A fitted model's guesses.

ML-r2SCAN+rVV10 run on ErZrVTe3Au3 [C2/m, No. 12] (remark: 4f moments left out) finished: magnitude of the spin polarization at the Fermi level = 0 %